According to ML-r2SCAN+rVV10, La (111) on top of Sr-terminated SrZrO3 (101) (remark: this method failed a lab check) has an ideal work of separation of 1.3 J m⁻².
At the ML-r2SCAN with HSE06's shift level, non-crystalline Ta0.52Al0.28Hf0.12Si0.08O2.12 (remark: a learned potential made the glass; this method failed a lab check) shows an estimated Tauc optical gap of 4.9 eV.
At the ML-r2SCAN+rVV10 level, monoclinic Ni3Sn4 (100) grown on monoclinic As2Te3 (001) (remark: this method failed a lab check) shows an ideal work of separation of 1.8 J m⁻².
According to ML-DFT-r2SCAN, a V3Pt electrode on a-HfO2 (remark: a learned potential made the glass) has an unrelaxed work of separation of 3.2 J m⁻².
At the ML-DFT-r2SCAN level, monoclinic Fe3Ni7Pt2 (space group C2/m, #12) shows an ω_p of 5.1 eV.
At the ML-DFT-r2SCAN level, orthorhombic La3AgIn2Te8 (space group Cmc2_1, #36) shows a B_0 of 38 GPa.
At the ML-DFT-r2SCAN level, trigonal PdCu3In2 (space group P-3m1, #164) shows a heat of formation of -0.1 eV per atom.
At the ML-r2SCAN+rVV10 level, two-layer Ga2Te3 (remark: this method failed a lab check) shows a W_sep of 0.26 J m⁻².
At the ML-r2SCAN with HSE06 band edges level, the Re/Ge (100) interface (remark: this method failed a lab check) shows a Schottky barrier to the conduction band of 0.6 eV.
According to ML-r2SCAN with HSE06's shift, non-crystalline lanthanum aluminum oxynitride (Al/(La+Al) = 0.26, N/(N+O) = 0.41) (remark: a learned potential made the glass; this method failed a lab check) has an estimated Tauc optical gap of 3.0 eV.
According to ML-r2SCAN on a learned potential's paths, antimony vacancy diffusion in tetragonal KInSb2 (space group P4_2/mnm, #136) (path: the easiest) has an E_mig of 0.6 eV.
At the ML-DFT-HSE06 level, rhombohedral gadolinium scandate (space group R-3c, #167) shows an estimated E_gap of 6.0 eV.
According to ML-HSE06 + SOC, the junction between GaAs and Al0.9375Ga0.0625As0.8125P0.1875, strained to In0.4375Ga0.5625P (001) (remark: this method failed a lab check) has a conduction band lineup (Al0.9375Ga0.0625As0.8125P0.1875 measured from GaAs) of 0.0 eV.
At the ML-r2SCAN+rVV10 level, a (010)-oriented surface of monoclinic CaAc2Te4 (space group C2/m, #12) shows a surface formation energy of 0.6 J m⁻².
At the ML-DFT-HSE06 level, a V_In center in tetragonal MgIn2PoAs4 (space group I-42m, #121) (remark: further charges may be stable) shows a transition level ε(1+/0) measured from the VBM of 0.6 eV.
At the ML-r2SCAN+rVV10 level, Li2YCuI6 (space group Pmn21) shows an isotopically pure average lattice thermal conductivity at 300 K (r2SCAN, BTE) of 0.5 W/m-K.
According to ML-r2SCAN+rVV10, amorphous Si28Zr19Te53 (remark: a learned potential made the glass) has a ρ of 4.7 g cm⁻³.
According to ML-r2SCAN+rVV10, amorphous Al57Si43 oxynitride with 12% N (remark: a learned potential made the glass) has a formation energy of -2.8 eV per atom.
At the ML-r2SCAN+rVV10 with HSE06 band edges level, trigonal Rb2PtC2 (10-10)/orthorhombic MoO3 (100) shows a valence band lineup (Rb2PtC2 measured from MoO3) of 2.9 eV.
At the ML-DFT-HSE06 level, a (001)-oriented surface of monoclinic cesium bisulfate (from the bulk band edges) shows a VBM depth below vacuum of 7.9 eV.
According to ML-DFT-r2SCAN, a (310)-oriented surface of orthorhombic La4Ga6O12(O2) (space group Cmc2_1, #36) has a surface formation energy of 0.8 J m⁻².
At the ML-DFT-r2SCAN level, non-crystalline silicon zirconium boron oxynitride (Zr/(Si+Zr+B) = 0.24, B/(Si+Zr+B) = 0.07, N/(N+O) = 0.32) (remark: a learned potential made the glass) shows a low-frequency dielectric constant of 8.
According to ML-DFT-r2SCAN, a (012)-oriented surface of orthorhombic WAuSi (space group Pnma, #62) has an E_vac − E_F of 4.8 eV.
According to an ML model of a dielectric-dependent hybrid + SOC, the junction between PbSnO3 and Ca0.5Pb0.5Sn0.5Ti0.5O3, strained to PbSnO3 (001) (remark: this method failed a lab check) has a valence band lineup (PbSnO3 measured from Ca0.5Pb0.5Sn0.5Ti0.5O3) of -0.3 eV.